Calculated results with some random noise added

diamond cubic Si (No. 227), Sn–Li defect pair (Sn(Si)–Li(i))
functional: approximate HSE
complex binding energy (positive means attraction) for (Sn(Si)-Li(i))⁺ formed from Sn(Si)⁰ + Li(i)⁺: 0.39 eV

m-ZrO2, La–Y defect pair (LaZr–YZr)
functional: approximate HSE
remark: the host may rearrange around La_Zr–Y_Zr(+1); the host may rearrange around La_Zr(+1)
complex binding energy (positive means attraction) for (La(Zr)-Y(Zr))⁺ formed from La(Zr)⁺ + Y(Zr)⁰: 0.95 eV

HfZrO4 (Pc), C on O's site next to Sr on Hf's site, an ordered alloy
functional: approximate HSE
complex binding energy (positive means attraction) for neutral pair from neutral constituents: 4.77 eV

wurtzite AlN, Ge–N defect pair (Ge(Al)–N(i))
functional: approximate HSE
complex binding energy (positive means attraction) for (Ge(Al)-N(i))⁺ formed from Ge(Al)⁺ + N(i)⁰: -0.26 eV

cubic diamond (C), Be–Si defect pair (BeC–SiC)
functional: approximate HSE
complex binding energy (positive means attraction) for (Be(C)-Si(C))⁻ formed from Be(C)⁻ + Si(C)⁰: 0.51 eV

beta-Ga2O3, Al–O defect pair (Al(Ga)–O(i))
functional: approximate HSE
complex binding energy (positive means attraction) for (Al(Ga)-O(i))⁰ formed from Al(Ga)⁰ + O(i)⁰: 0.08 eV

monoclinic HfO2 (P21/c), W on Hf's site next to interstitial H
functional: approximate HSE
complex binding energy (positive means attraction) for (W(Hf)-H(i))⁺ formed from W(Hf)⁰ + H(i)⁺: 0.1 eV

wurtzite GaN (No. 186), Sc–Be defect pair (Sc(Ga)–Be(i))
functional: approximate HSE
complex binding energy (positive means attraction) for neutral pair from neutral constituents: 0.92 eV

alpha-quartz SiO2, Mg–H defect pair (Mg(Si)–H(i))
functional: approximate HSE
complex binding energy (positive means attraction) for (Mg(Si)-H(i))⁰ formed from Mg(Si)⁻ + H(i)⁺: 2.41 eV

bixbyite In2O3 (No. 206), H–O defect pair (H(i)–O(i))
functional: approximate HSE
complex binding energy (positive means attraction) for (H(i)-O(i))⁺ formed from H(i)⁺ + O(i)⁰: 0.02 eV

alpha-Al2O3, N–H defect pair (N(O)–H(i))
functional: approximate HSE
complex binding energy (positive means attraction) for n-type limit, EF = Ec: -0.39 eV

hexagonal La2O3 (P-3m1), Si on La's site next to a vacancy of La
functional: approximate HSE
remark: the host may rearrange around Si_La–v_La(-4); Si_La–v_La(-4) may not be converged; Si_La–v_La can rearrange into a lower defect
complex binding energy (positive means attraction) for (Si(La)-V(La))⁴⁻ formed from Si(La)⁻ + V(La)³⁻: 0.53 eV